Predictions of a model fitted to DFT for materials that may not exist (not first-principles results):

SrSnF₆ (space group R3̄)
functional: ML-HSE06
high-frequency relative permittivity: 1.92

Y₂ZrGa₂(001) (space group P4/mbm)
functional: ML-r2SCAN
work function Φ: 3.45 eV

Sr₅In₂P₆(211) (space group Pbam)
functional: ML-r2SCAN+rVV10
γ_surf: 0.91 J/m^2

Sr2SiB2O7 (space group P-421m), at 300 K
functional: ML-r2SCAN
κ_lat without phonon-isotope scattering: 8.4 W/(m·K)

MgRu₃Zn₄ (space group C2/m)
functional: ML-r2SCAN
free-carrier plasma frequency: 3.22 eV

Zr2Ti2AlGaSi6 (space group Pm), Ga and Si on each other's sites, charge: 0
functional: ML-r2SCAN
E_f (close antisite pair): -0.07 eV

KMgAs(303̄1) (space group P6₃/mmc)
functional: ML-r2SCAN
γ_surf: 0.51 J/m^2

a-ZrO₂/crystalline Hf₃AlN₄ interface, with 4.5 O/nm² at the interface
functional: ML-r2SCAN
remark: a learned potential made the glass
unrelaxed W_sep: 5.53 J/m^2

C9H6N2O (space group P-1), N and H on each other's sites, charge: 0
functional: ML-r2SCAN
E_f (close antisite pair): 0.40 eV

CaLaSi₄ (space group I4̄m2), migration of the Ca vacancy, path: the easiest
functional: ML-r2SCAN on a learned potential's paths
E_mig: 1.85 eV

CdZn₂Te₃ (space group Cc)
functional: ML-r2SCAN
remark: without LO-TO splitting
highest-frequency Γ mode without LO–TO splitting: 184 cm⁻¹

Ag₃NbS₄ (space group P4̄3m), Fe substituting for Nb
functional: ML-r2SCAN+rVV10 with HSE06 band edges
remark: further charges may be stable
charge-state transition level (0/−1) referenced to the VBM: 1.01 eV

La₂WO₆(101̄1) (space group R32)
functional: ML-r2SCAN+rVV10
γ_surf: 0.99 J/m^2

Ru₇RhB₁₆ (space group Pm3̄m)
functional: ML-r2SCAN
shear modulus μ: 149 GPa

GaSb/In₀.₈₁₂₅Al₀.₁₈₇₅As₀.₅Sb₀.₅ interface on GaSb(001)
functional: ML-HSE06 + SOC
remark: this method failed a lab check
VBO (first layer relative to the second layer): 0.24 eV

K4Be2Zn5F20 (space group I-4)
functional: ML-r2SCAN
free-carrier plasma frequency: 0.86 eV

HfSn on Ge(110)
functional: ML-r2SCAN with HSE06 band edges
remark: this method failed a lab check
Schottky barrier to the conduction band: 0.49 eV

Fr₂CaV₂O₇ (space group P2₁/c)
functional: ML-r2SCAN
electron effective mass: 12.9 m_e

PbNb₂O₆ (space group C2/m)
functional: ML-r2SCAN
electron effective mass: 1.76 m_e

Ge3N4 (space group P63/m)
functional: ML-r2SCAN, quasi-harmonic to first order
αV/3 at 300 K (r2SCAN): 1.6 ppm/K

amorphous Te46Bi24S18Mg12 oxide
functional: ML-r2SCAN
remark: a learned potential made the glass
dielectric constant κ (static): 18.5

amorphous SiO2/HfO2 with an oxide layer of 50% Ra and 50% Ta
functional: ML-r2SCAN
remark: a learned potential made the glass; this method failed a lab check; the HfO2 is largely crystalline
threshold voltage shift ΔVth: -0.754 V

Cu₃NbO₂S₂ (space group Cmm2), absolute temperature 300 K
functional: ML-r2SCAN
κ_lat without phonon-isotope scattering: 3.24 W/(m·K)

K₄CoGe₂Ir₅S₁₂(100) (space group P2₁), from the bulk band edges
functional: ML-HSE06
ionization potential (IP): 4.07 eV